Surrogate-model predictions

| Compound | Functional | Remark | Work of separation [J/m²] |
|---|---|---|---|
| BiVO4(010) [C2/c]/Ba3SiO5(001) [I4/mcm] stack | surrogate r2SCAN+rVV10 | - | 1.3 |
| Na(110) [Im-3m]/TaON(11-1) [P2_1/c] stack | surrogate r2SCAN+rVV10 | this method failed a lab check: work of separation | 1 |